Properties predicted by machine learning (not simulated directly)

Calculations on InTa4Te8 [Imm2] with ML-r2SCAN+rVV10 yield a cohesive energy per atom of 4.7 eV per atom.
With ML-r²SCAN, we obtain for Fe4CoAu [C2/c] a K of 161 GPa.